Machine-learning estimates, not calculations

| Compound | Functional | Interfacial work of separation [J/m^2] |
|---|---|---|
| Fm-3m Ag(100) on P-6m2 WN(10-12) | surrogate r²SCAN+rVV10 | 3.1 |
| cubic LaPt2(111) on a hexagonal WN(0001) substrate | surrogate r²SCAN+rVV10 | 4.8 |